According to ML-r²SCAN, K3Sc3PoSe5 in Cm (temperature: 300) has a r2SCAN-BTE orientationally averaged lattice thermal conductivity at 300 K in the isotopically pure limit of 1.7 W m-1 K-1.

According to ML-r2SCAN+rVV10, CrTeS$_4$ in C2/m, #12 (at 300 K) has an isotopically pure lattice thermal conductivity of 13 W m-1 K-1.

At the ML-r²SCAN level, Li5YO4 in Pmmn (at 300 K) shows an isotopically pure lattice thermal conductivity of 4 W m-1 K-1.

According to ML-r²SCAN, HfFePo in F$\bar{4}$3m, #216 (temperature: 300) has a r2SCAN-BTE orientationally averaged lattice thermal conductivity at 300 K in the isotopically pure limit of 17 W m-1 K-1.

According to ML-r²SCAN, Pb$_2$SiF$_8$ in C2/m, #12 (at 300 K) has an isotopically pure lattice thermal conductivity of 1.1 W m-1 K-1.

At the ML-r²SCAN level, SrZnGa4S8 in P212121 shows a r2SCAN-BTE orientationally averaged lattice thermal conductivity at 300 K in the isotopically pure limit of 1.3 W m-1 K-1.

At the ML-r2SCAN+rVV10 level, CaZnS$_2$ in P3m1, #156 shows a r2SCAN-BTE orientationally averaged lattice thermal conductivity at 300 K in the isotopically pure limit of 5 W m-1 K-1.

According to ML-r²SCAN, ordered BeSe$_{0.2}$S$_{0.8}$ in P31m, #157 has a r2SCAN-BTE orientationally averaged lattice thermal conductivity at 300 K in the isotopically pure limit of 81 W m-1 K-1.

According to ML-r²SCAN, H$_{16}$PbC$_{12}$O$_3$ in P$\bar{1}$, #2 (at 300 K) has an isotopically pure lattice thermal conductivity of 1.1 W m-1 K-1.

According to ML-r²SCAN, La$_2$MgIrO$_6$ in R$\bar{3}$, #148 (at 300 K) has an isotopically pure lattice thermal conductivity of 2.5 W m-1 K-1.

At the ML-r²SCAN level, Li$_5$AuO$_4$ in I$\bar{4}$, #82 shows a r2SCAN-BTE orientationally averaged lattice thermal conductivity at 300 K in the isotopically pure limit of 6 W m-1 K-1.

According to ML-r²SCAN, NaScS$_2$ in R$\bar{3}$m, #166 (at 300 K) has an isotopically pure lattice thermal conductivity of 6 W m-1 K-1.

At the ML-r²SCAN level, Sr$_4$Al$_6$CrO$_{16}$ in I$\bar{4}$m2, #119 (at 300 K) shows an isotopically pure lattice thermal conductivity of 1.3 W m-1 K-1.

At the ML-r²SCAN level, Mg2Al4SiIrO12 in P2/c shows a r2SCAN-BTE orientationally averaged lattice thermal conductivity at 300 K in the isotopically pure limit of 12 W m-1 K-1.

At the ML-r²SCAN level, ZnIn$_2$GeO$_6$ in R3, #146 shows a r2SCAN-BTE orientationally averaged lattice thermal conductivity at 300 K in the isotopically pure limit of 7 W m-1 K-1.

According to ML-r²SCAN, Ba$_{11}$Te$_5$Se$_6$ in Fm$\bar{3}$m, #225 (temperature: 300) has a r2SCAN-BTE orientationally averaged lattice thermal conductivity at 300 K in the isotopically pure limit of 3.0 W m-1 K-1.